Estimated by a model fitted to DFT

orthorhombic HfSi2(001)/tetragonal TiAl3(101) stack
functional: ML-estimated r²SCAN+rVV10
separation work: 3.07 J m-2

O-terminated PtCoO2(01−11) covered by Ta(110)
functional: ML-estimated r²SCAN+rVV10
remark: this method has passed no lab check, and failed one on pairs that react
ideal work of separation (W_sep): 4.49 J m-2